Ba5Zn in C2/m, #12 by ML-DFT-r2SCAN => Pugh's ductility index (B/G) 1.5